However they are worded, all statements below give machine-learned estimates of the named method's results, not calculations or measurements. Some random noise has been added.

The E_bind (energy cost of separating the pair) for neutral pair from neutral constituents for the (N_i + Li_i) complex in zinc-blende SiGe (ordered arrangement of the alloy atoms), according to ML-HSE06, is about 1.4 eV.
The ML-r2SCAN data give the minimum segregation energy (interface minus semiconductor interior, at the most favourable site) for TiAl on Si(001) with an interstitial H atom at the interface (remark: an idealized interface) as about -0.81 eV.
We consider P on Ge's site next to interstitial Pt in zinc-blende SiGe (F-43m, an ordered alloy), for which the ML-HSE06 association energy (isolated defects minus complex) for neutral defects is about 0.6 eV.
With exchange and correlation described by ML-HSE06, the E_b (positive means attraction) for neutral defects for Te on O's site next to interstitial O in HfO2 (Pca21) is about 1.1 eV.
For a Sn–Cl defect pair (Sn_B–Cl_N) in c-boron nitride, ML-HSE06 gives the association energy (neutral defects, positive means attraction) as about -0.4 eV.
The impurity-modified work of separation obtained with ML-r2SCAN+rVV10 for Sr(111) deposited over 5.0 atoms/nm² of Ti on anti-CdI2-structured Ta2C(01-11) (remark: this method has passed no lab check, and failed one on pairs that react) is 1.9 J/m2.
With ML-r2SCAN+rVV10, the relaxed work of separation (cost per unit area of detaching the film, with the impurity on the more favourable face) for Rh(111) in contact with calcite-structured CaCO3(10-14) across an interface containing a sheet density of 1.1e15 C atoms per cm² (remark: this method failed a lab check: a work of adhesion's change between two substrates) is 0.3 J/m2.
Q: What is the ML-r2SCAN separation energy per unit area (after relaxation, impurity kept on the side that minimizes the energy) for the NiAl(110)-on-VSi-ended A15-structured V3Si(001) interface carrying Si at 2/3 monolayer coverage (remark: not checked against measurements)? A: 2.44 J/m2.
The value we adopt for the ML-r2SCAN relaxed film-substrate work of separation of a layer of Ca(111) on a substrate of FeB-structured TiSi(210) with Al at 1.73 monolayer coverage sandwiched between them (remark: not checked against measurements) is about 1.65 J/m2.
Note that the ML-HSE06 binding energy (positive if they attract) (between neutral defects) for a Sc_i-Ag_B pair in hexagonal BN is 8.17 eV.
We consider the Bi-on-Si substitution at the interface between Nb3Au2 and SiGe(110) (remark: an idealized interface), for which the ML-r2SCAN interface segregation energy (referenced to the dopant inside the semiconductor, negative if the best interface site attracts it) is -1.6 eV.
In ML-HSE06, the pairing energy for neutral defects (> 0 is attractive) associated with interstitial N next to interstitial Zr in HfSiO4 (I41/amd) is 6.0 eV.
Density functional theory with ML-r2SCAN puts the interface segregation energy (referenced to the dopant inside the semiconductor, negative if the best interface site attracts it) for an extra S atom between lattice sites at the interface that SiGe(110) forms with Al (remark: an idealized interface) at -1.9 eV.
ML-r2SCAN puts the dopant segregation energy for the Bi-on-Si substitution at the junction of Zr6FeAl2 and Si(001) (remark: an idealized interface) at about -1.3 eV.
If ML-r2SCAN is used for the C_Ge substitutional defect at the Ge(001) face beneath a layer of a-Sc0.9Si0.1O1.55 (remark: an idealized interface; a learned potential made the glass), the resulting interfacial dopant segregation energy is -0.5 eV.
